Surrogate-model predictions

Compound & Method & Remark & Result \\
\hline
rhombohedral bismuth(01-15)/4H-CdBr$_2$(0001) junction & ML-r2SCAN+rVV10 & this method failed a lab check: work of separation & work per unit area to separate the interface into two free surfaces 0.18 J m⁻² \\
lead(001) on tantalum pentoxide (100) & ML-r2SCAN+rVV10 & this method failed a lab check: a work of adhesion's change between two substrates & reversible work per unit area to separate the interface into two free surfaces 0.43 J m⁻² \\
chalcopyrite-type zinc tin antimonide (110)/tetragonal CdZnTe$_2$(100) [zincblende (110)] junction & ML-r2SCAN+rVV10 & - & work per unit area to separate the interface into two free surfaces 0.99 J m⁻² \\
R-3m RbHoO2(10-14) on Fm-3m ThO2(111) & ML-r2SCAN+rVV10 & - & work per unit area to separate the interface into two free surfaces 0.88 J m⁻² \\
tetragonal Nb$_5$Se$_4$(110)/ζ-Fe2N-type ditungsten carbide (010) junction & ML-r2SCAN+rVV10 & - & work per unit area to separate the interface into two free surfaces 2.85 J m⁻² \\
hexagonal Sc$_5$Ge$_3$(10-10)/monoclinic bismuth scandate (010) junction & ML-r2SCAN+rVV10 & this method failed a lab check: work of separation & work per unit area to separate the interface into two free surfaces 3.88 J m⁻² \\
cubic SiGe(110)/cubic copper niobium selenide (110) junction & ML-r2SCAN+rVV10 & - & work per unit area to separate the interface into two free surfaces 1.05 J m⁻² \\
W5Si3-type pentavanadium trisilicide (101)/face-centered cubic rhodium(111) junction & ML-r2SCAN+rVV10 & - & work per unit area to separate the interface into two free surfaces 5.54 J m⁻² \\
cubic HfRu(110)/hexagonal dysprosium(10-11) junction & ML-r2SCAN+rVV10 & - & work per unit area to separate the interface into two free surfaces 3.13 J m⁻² \\
face-centered cubic gold(111)/rhombohedral antimony triiodide (01-12) junction & ML-r2SCAN+rVV10 & this method failed a lab check: work of separation & work per unit area to separate the interface into two free surfaces 0.56 J m⁻² \\
H-phase Ti$_2$AlN(10-10)/orthorhombic molybdenum diphosphide (021) junction & ML-r2SCAN+rVV10 & - & work per unit area to separate the interface into two free surfaces 1.88 J m⁻² \\
cubic cadmium telluride (110)/tetragonal nickel fluoride (110) junction & ML-r2SCAN+rVV10 & - & work per unit area to separate the interface into two free surfaces 0.64 J m⁻² \\
monoclinic Pd$_5$B$_2$(100)/MgCu2-type YPt$_2$(110) junction & ML-r2SCAN+rVV10 & - & work per unit area to separate the interface into two free surfaces 3.15 J m⁻² \\
tetragonal Mn$_2$Au(001)/orthorhombic barium chloride (001) junction & ML-r2SCAN+rVV10 & this method failed a lab check: work of separation & work per unit area to separate the interface into two free surfaces 0.52 J m⁻² \\
rhombohedral nickel(II) sulfide (11-20)/cubic carbon(111) junction & ML-r2SCAN+rVV10 & this method failed a lab check: work of separation & work per unit area to separate the interface into two free surfaces 3.03 J m⁻² \\
tetragonal Mo$_3$B$_2$(110)/trigonal platinum diselenide (0001) junction & ML-r2SCAN+rVV10 & - & work per unit area to separate the interface into two free surfaces 2.22 J m⁻² \\